# Predictions of a model fitted to DFT for possibly hypothetical materials (not first-principles results)

[ML-r2SCAN] Sr2CeNiSe2O11 (P41): electron effective mass m* = 37 m_e
[ML-HSE06 + spin-orbit coupling] Si₀.₁₅₆₂₅Ge₀.₈₄₃₇₅/Si₀.₇₅Ge₀.₂₅ interface (substrate: Ge(001)) (remark: this method failed a lab check): valence-band edge of the first layer above that of the second layer = 0.30 eV
[ML-r2SCAN] amorphous W62Fe38 oxynitride with 77% N (remark: a learned potential made the glass): static dielectric constant ε_0 = 19.5
[ML-r2SCAN with HSE06's shift] amorphous Ta72Bi21Mg7 oxide (remark: a learned potential made the glass; this method failed a lab check): estimated Tauc-plot optical bandgap = 4.38 eV
[ML-r2SCAN+rVV10 with HSE06 band edges] cubic ScPt₃(100) on hexagonal SrP(101̄0) (remark: this method failed a lab check): Φ_Bn = 0.50 eV
[ML-r2SCAN+rVV10] tetragonal CaTa₃O₄N₃ (I4mm): valence-band hole effective mass = 1.08 m_e
[ML-r2SCAN+rVV10] rhombohedral Li₄SnP₁₀(112̄0) surface (R3m): surface energy γ = 0.65 J m-2
[ML-r2SCAN+rVV10] Ta3C4 (P63/m): formation energy from the elements = -0.42 eV/atom
[ML-r2SCAN+rVV10] titanium nitride (001) deposited on V-terminated vanadium diboride (0001) (remark: this method failed a lab check): work of separation = 3.24 J m-2
[ML-r2SCAN] TaNbIr4O12 (P3m1), neutral O vacancy, O-rich: formation energy E_f = 3.29 eV
[an ML model of the study of adsorption in HSE06+D4 (starting from r2SCAN's structures)] orthorhombic NiSi(011) surface (Pnma): ΔE_H* (HSE06+D4) = -0.82 eV
[ML-r2SCAN+rVV10] 1L-MoSi₂N₄ in contact with tantalum carbide (100): rigid work of separation = 0.48 J m-2
[ML-r2SCAN] monoclinic Cs₂KTlCl₄(111̄) surface (P2/m): valence band maximum below the vacuum level = 5.52 eV
[ML-r2SCAN+rVV10] orthorhombic Gd₂AgSi₃ (Imm2): B_0 = 98 GPa
[ML-r2SCAN] a-HfO₂/Mg₃Hf interface (remark: a learned potential made the glass): unrelaxed work of adhesion = 1.98 J m-2
[ML-r2SCAN with HSE06's shift] Si₀.₆₆Ba₀.₁₉P₀.₁₂Ge₀.₀₃Ox glass (remark: a learned potential made the glass; this method failed a lab check): estimated Tauc-plot optical bandgap = 6.45 eV